However they are worded, all statements below give machine-learned estimates of the named method's results, not calculations or measurements. Some random noise has been added.

Question: For an interface between HfB₂ and Si(001) containing a substitutional Sb atom (remark: an idealized interface), what is the interfacial dopant segregation energy in ML-predicted r²SCAN? Answer: about -0.9 eV.
If you need the dopant segregation energy for Cl at an interstitial site at the interface of Si₃Ge(001) with an overlayer of a-HfO₂ (remark: an idealized interface; a learned potential made the glass), ML-predicted r²SCAN gives -4.45 eV.
We consider the Al_Si substitutional defect at the interface between a-AlO₁.₂₉N₀.₁₄ and Si(001) (remark: an idealized interface; a learned potential made the glass), for which the ML-predicted r²SCAN segregation energy (dopant energy at the best interface site minus that inside the semiconductor) is -1.3 eV.
Within ML-predicted r²SCAN, the bulk-to-interface transfer energy (dopant energy at the best interface site minus that in the semiconductor) for a single Ag interstitial sitting between the CuS₂ (relaxed from COD 9000742) film and the Si(110) surface (remark: an idealized interface) comes to about -2.1 eV.
The ML-predicted r²SCAN number for the interfacial dopant segregation energy of the CoSi/Si(111) interface with Cr at an interstitial site (remark: an idealized interface) is -1.81 eV.
For the LaSe/Si(111) heterointerface hosting the As_Si substitutional defect (remark: an idealized interface), the interfacial segregation energy (energy at the preferred interface site, taking the semiconductor interior as zero) expected from ML-predicted r²SCAN is -1.9 eV.
Method: ML-predicted r²SCAN; property: interfacial segregation energy; structure: a substitutional C atom at the ZrW₂/Si(001) interface (remark: an idealized interface); value: -0.66 eV.
Applied to substitutional As at the buried interface of V₃Ge-covered Si(111) (remark: an idealized interface), ML-predicted r²SCAN gives the segregation energy per dopant atom as about -0.70 eV.
Turning to the S-on-Si substitution at the junction of HfRu (relaxed from COD 1538250) and Si(110) (remark: an idealized interface), the ML-predicted r²SCAN segregation energy amounts to about -2.09 eV.
ML-predicted r²SCAN puts the interface segregation energy for an interface between a-ScTaO₄ and SiGe(001) containing As occupying one Si site (remark: an idealized interface; a learned potential made the glass) at -0.4 eV.
The table lists the ML-predicted r²SCAN minimum segregation energy (interface minus semiconductor interior, at the most favourable site) for Bi on the Si sublattice sitting between the Ti₃Ga (relaxed from COD 1523233) film and the Si(111) surface (remark: an idealized interface) as about -1.3 eV.
The predicted minimum segregation energy (interface minus semiconductor interior, at the most favourable site) for a single Cr interstitial at the interface of Si(001) with an overlayer of Ag₃Sn (relaxed from COD 9011118) (remark: an idealized interface), using ML-predicted r²SCAN, is -1.1 eV.
Next is an interface between ScSb and Si(001) containing the Bi_Si substitutional defect (remark: an idealized interface), where ML-predicted r²SCAN puts the segregation energy per dopant atom at -1.5 eV.
Checked the ML-predicted r²SCAN energy of segregation (dopant at the optimal interface site minus dopant in the semiconductor) for substitutional In at the interface between Be and Si(110) (remark: an idealized interface) and got -1.78 eV.
When the Se-on-Si substitution at the Ni₅Ga₃/Si(001) interface (remark: an idealized interface) is treated with ML-predicted r²SCAN, the dopant segregation energy (best interface site relative to the semiconductor interior, negative if the interface is preferred) is -1.1 eV.
The predicted segregation energy (negative when the best interface site is more stable than a site inside the semiconductor) for Sc at an interstitial site in the interfacial region of a-Lu₀.₈Nb₀.₂O₁.₇/Ge(001) (remark: an idealized interface; a learned potential made the glass), using ML-predicted r²SCAN, is -5.9 eV.
Modelling Os on Si(001) with a single Ni interstitial at the interface (remark: an idealized interface) with ML-predicted r²SCAN, one finds that the segregation energy (negative when the best interface site is more stable than a site inside the semiconductor) is -1.5 eV.
